Surrogate-model predictions

At the ML-predicted HSE level, Te diffusing interstitially in α-quartz silica (q = 0) shows a migration barrier of 0.59 eV.

At the ML-HSE level, B diffusing interstitially in wurtzite beryllium oxide (q = +1) shows a migration barrier of 1.12 eV.

At the ML-r²SCAN level, Te-vacancy-assisted migration of Te-site N in cadmium telluride (q = +1) shows a migration barrier of 1.45 eV.

According to estimated HSE, Pt diffusing interstitially in zinc blende boron arsenide (q = +2) has a migration barrier of 1.85 eV.

At the estimated r²SCAN level, O diffusing interstitially in diamond-cubic carbon (q = +2) shows a migration barrier of 4.27 eV.

At the surrogate r²SCAN level, vanadium diffusing interstitially in zircon-type ZrSiO4 (q = +5) shows a migration barrier of 1.26 eV.

According to surrogate HSE, Si-vacancy-assisted migration of Si-site Lu in 3C-silicon carbide (q = +3) has a migration barrier of 6.06 eV.

At the ML-HSE level, Si diffusing interstitially in aluminum arsenide (q = +1) shows a migration barrier of 1.12 eV.

At the ML-estimated HSE level, Al diffusing interstitially in ordered ferroelectric HZO (q = +1) shows a migration barrier of 2.01 eV.

According to surrogate r²SCAN, W diffusing interstitially in zinc telluride (q = +2) has a migration barrier of 1.18 eV.

At the ML-estimated r²SCAN level, Si diffusing interstitially in gallium phosphide (q = -2) shows a migration barrier of 1.02 eV.

According to ML-estimated r²SCAN, Y-vacancy-assisted migration of Y-site Be in rhombohedral yttrium oxyfluoride (q = -4) has a migration barrier of 2.34 eV.

According to surrogate r²SCAN, Ta migration by the interstitial mechanism in In2O3 in Ia-3 (bixbyite, charge +2) has a migration barrier of 1.73 eV.

According to ML-estimated HSE, O-vacancy-assisted migration of O-site Se in corundum alumina (q = +2) has a migration barrier of 2.78 eV.

At the ML-HSE level, Ga diffusing interstitially in tetragonal zirconia (q = +3) shows a migration barrier of 1.9 eV.

At the surrogate HSE level, S diffusing interstitially in garnet YAG (q = 0) shows a migration barrier of 0.92 eV.

According to surrogate r²SCAN, Au diffusing interstitially in zinc blende boron nitride (q = -1) has a migration barrier of 2.14 eV.

According to ML-predicted r²SCAN, Co diffusing interstitially in polar orthorhombic hafnium oxide (q = +1) has a migration barrier of 1.98 eV.

According to ML-predicted HSE, Zn migration by the interstitial mechanism in Cu2O in Pn-3m (cuprite, charge +2) has a migration barrier of 0.36 eV.

According to ML-estimated r²SCAN, Pt diffusing interstitially in ordered zinc blende InGaAs2 (q = +1) has a migration barrier of 0.44 eV.

At the estimated r²SCAN level, B migration by the interstitial mechanism in LaAlO3 in R-3c (rhombohedral, charge +1) shows a migration barrier of 1.6 eV.

According to ML-estimated HSE, P migration by the interstitial mechanism in SrTiO3 in I4/mcm (tetragonal, charge -1) has a migration barrier of 1.26 eV.

At the estimated r²SCAN level, Pt diffusing interstitially in orthorhombic disilicon dinitride oxide (q = +1) shows a migration barrier of 0.65 eV.

At the ML-r²SCAN level, Ga-vacancy-assisted migration of Ga-site Hf in gallium antimonide (q = +1) shows a migration barrier of 1.96 eV.

According to surrogate r²SCAN, Nb migration by the interstitial mechanism in GaN in P63mc (wurtzite, charge +3) has a migration barrier of 1.68 eV.

At the surrogate r²SCAN level, I diffusing interstitially in indium phosphide (q = +1) shows a migration barrier of 1.06 eV.

According to ML-r²SCAN, Cr diffusing interstitially in bulk 2H-tungsten diselenide (q = +3) has a migration barrier of 1.34 eV.

At the estimated HSE level, Zr diffusing interstitially in bixbyite scandium oxide (q = +2) shows a migration barrier of 2.23 eV.

At the ML-predicted HSE level, H migration by the interstitial mechanism in GeO2 in P3121 (α-quartz, charge -1) shows a migration barrier of 0.66 eV.

According to estimated HSE, As migration by the vacancy mechanism in MgO in Fm-3m (rock-salt, on O's site, paired with a vacancy of O, charge -1) has a migration barrier of 4.74 eV.

At the estimated HSE level, Fe migration by the interstitial mechanism in HfSiO4 in I41/amd (zircon-type, charge +2) shows a migration barrier of 0.61 eV.

According to surrogate HSE, Se diffusing interstitially in β-silicon nitride (q = 0) has a migration barrier of 0.34 eV.